Ca<sub>3</sub>RhTi<sub>2</sub>Si<sub>3</sub>O<sub>14</sub>F (space group P-1) by ML-r2SCAN -> effective mass of holes 7.6 m_0
RbPrZnTe<sub>3</sub> (space group Cmcm) by ML-r²SCAN+rVV10 -> effective mass of holes 0.52 m_0
N12H4F6 (space group C2/c) by ML-r²SCAN+rVV10 -> effective mass of holes 8.5 m_0
Ba2WO5 (space group Pna21) by ML-r2SCAN -> effective mass of holes 9.5 m_0
SrCuScSe<sub>3</sub> (space group Cmcm) by ML-r2SCAN -> effective mass of holes 0.65 m_0
Cd<sub>5</sub>In<sub>2</sub>Sn<sub>5</sub>O<sub>18</sub> (space group P2<sub>1</sub>/m) by ML-r2SCAN -> effective mass of holes 5.1 m_0
MoSeCl<sub>2</sub> (space group P2<sub>1</sub>/m) by ML-r²SCAN+U -> effective mass of holes 2.50 m_0
Cs<sub>2</sub>Ag<sub>2</sub>PdBr<sub>6</sub> (space group C2/m) by ML-r²SCAN+rVV10 -> effective mass of holes 1.90 m_0
Si<sub>6</sub>H<sub>10</sub>Br<sub>6</sub>O<sub>2</sub> (space group P2<sub>1</sub>/c) by ML-r²SCAN+rVV10 -> effective mass of holes 3.5 m_0
CoWSeO<sub>6</sub> (space group R-3c) by ML-r²SCAN+U+rVV10 -> effective mass of holes 2.75 m_0
SrGa<sub>2</sub>B<sub>28</sub> (space group P1) by ML-r2SCAN -> effective mass of holes 1.02 m_0
Bi2GeS5 (space group Pbca) by ML-r²SCAN+rVV10 -> effective mass of holes 1.65 m_0
RbLuMnS<sub>3</sub> (space group Pm-3m) by ML-r²SCAN+rVV10 -> effective mass of holes 2.40 m_0
Rb<sub>2</sub>NaAs<sub>3</sub>H<sub>6</sub>O<sub>12</sub> (space group P2) by ML-r2SCAN -> effective mass of holes 23.6 m_0
NaCr<sub>3</sub>Te<sub>3</sub> (space group P6<sub>3</sub>/m) by ML-r²SCAN+rVV10 -> effective mass of holes 2.90 m_0
Cu2ZnGeTe3S (space group Cm) by ML-r²SCAN+rVV10 -> effective mass of holes 0.42 m_0
Rb<sub>2</sub>CdCoF<sub>6</sub> (space group C2) by ML-r²SCAN+U -> effective mass of holes 13.3 m_0
Cs<sub>2</sub>BeSnB<sub>4</sub>O<sub>15</sub> (space group Cc) by ML-r2SCAN -> effective mass of holes 16.4 m_0
As2P10H12C2N (space group I41/a) by ML-r²SCAN+rVV10 -> effective mass of holes 4.1 m_0
Al<sub>6</sub>In<sub>14</sub>Ge<sub>3</sub>Br<sub>42</sub> (space group Pmm2) by ML-r²SCAN+rVV10 -> effective mass of holes 3.6 m_0
SrMgH<sub>4</sub>O<sub>4</sub> (space group Cm) by ML-r2SCAN -> effective mass of holes 4.8 m_0
C12H14Br2O10U (space group P-1) by ML-r²SCAN+rVV10 -> effective mass of holes 7.6 m_0
As<sub>3</sub>Te<sub>4</sub>O<sub>10</sub>Br<sub>5</sub> (space group C2/m) by ML-r²SCAN+rVV10 -> effective mass of holes 1.99 m_0
C<sub>7</sub>H<sub>7</sub>N<sub>3</sub>O<sub>6</sub> (space group P-1) by ML-r2SCAN -> effective mass of holes 8.9 m_0